Rough figures, taken from calculations and perturbed at random.

The value we adopt for the approximate r2SCAN+rVV10 with HSE06 band edges conduction band discontinuity ΔEc (positive if higher in InOCl) of an InOCl/SnO heterobilayer is about -2.57 eV.
We report the approximate DFT-r2SCAN migration barrier for 3D percolation for vacancy-assisted diffusion of substitutional N on Se sites in zinc-blende ZnSe (q=+1) as 2.45 eV.
As for the interface of Ge0.75Si0.25 with Ge0.53125Si0.46875, strained to Si0.25Ge0.75 (001), the valence band discontinuity ΔEv (positive if higher in Si0.25Ge0.75) with approximate HSE06 + SOC comes out at 0.3 eV.
Entry for Al_Ge or Al_Si at the Si0.5Ge0.5/Ge(001) heterointerface (areal density 1.55 × 10¹⁴ cm⁻²) (remark: the alloy is an ordered stand-in): approximate DFT-HSE06 E_rel (substitutional, Ge atomic layer 3, main interface site = 0) = 0.00 eV.
We report the approximate DFT-r2SCAN energy at the top of the highest solute-atom jump for vacancy-assisted diffusion of substitutional F on N sites in rock-salt ZrN as about 1.3 eV.
Question: For a solid solution of zirconium in platinum at a temperature of 850 K, what is the grain boundary segregation free energy in approximate DFT-r2SCAN? Answer: about -0.08 eV.
With the approximate DFT-r2SCAN functional, the ε(0/-2) − Ev for a pair made of a missing Hf atom and a missing O atom in hafnon (HfSiO4) works out to about 0.75 eV.
Next is vacancy-assisted diffusion of substitutional vanadium on Rh sites in fcc Rh, where approximate DFT-r2SCAN puts the activation energy of the diffusion coefficient at 3.0 eV.
Turning to a (21-30) grain boundary in ruthenium doped substitutionally with carbon at the site of large local atomic volume, the approximate DFT-r2SCAN E_seg per defect amounts to 1.00 eV.
According to approximate r2SCAN+rVV10, the interfacial work of separation for F-43m CdTe(110) on I4/m Ba2CaWO6(112) equals about 1.2 J m-2.
If you need the change in electron barrier height (ΔΦB,n) for P at film void site 2 (neighbors Ni ×1, Si ×6) in a-Ni0.50Si0.50/Si contact stack sample #3, approximate r2SCAN (VASP, relaxed) gives about -0.16 eV.
Result for Br hopping between interstitial positions in ordered zinc-blende InGaAs2 (q=+1), approximate DFT-r2SCAN level, barrier to migration along the (0 0 1) plane: about 1.2 eV.
The approximate r2SCAN+rVV10 unrelaxed W_sep for the W(110)/1L-HfSe2 contact is 1.0 J m-2.
Approximate r2SCAN (VASP, relaxed) | Sn for Si in plane 1 (site 2, with 3 Ti and 3 Si as neighbours) at a contact of amorphous Ti0.50Si0.50 on Si, sample 23 | dopant segregation energy referenced to the bulk | about -0.20 eV
When a pair made of an O-for-N substitution and a missing Si atom in beta-Si3N4 (P6_3/m, No. 176) (remark: the host may rearrange around O_N–v_Si(-1); O_N–v_Si can rearrange into a lower defect) is treated with approximate DFT-HSE06, the metastable Ec − ε(-1/-2) is 3.72 eV.
Approximate DFT-HSE06 metastable ε(+1/0) − Ev for a pair made of a Be-for-In substitution and a missing P atom in zinc-blende InP: 0.00 eV.
Our approximate DFT-HSE06 estimate of the migration barrier for 3D percolation for Zr hopping between interstitial positions in zinc-blende ZnSe (q=+2, unpaired electrons: 2) (remark: The search reached its limit of time before it had tried every likely hop, so a lower path is likelier than usual; If the spin changes on the way, to 0 unpaired electrons, the barrier in r2SCAN could be as low as 0.74 eV; If the spin changes on the way, to 0 unpaired electrons, the barrier in HSE06 could be as low as 0.90 eV) is 1.36 eV.
With approximate DFT-r2SCAN, the ΔE_seg (bulk Si → interface) for beryllium occupying germanium or silicon sites at the interface of silicon grown on (001)-oriented Si0.75Ge0.25 (areal density 0.83 × 10¹⁴ cm⁻²) (remark: the alloy is an ordered stand-in) is -0.20 eV.
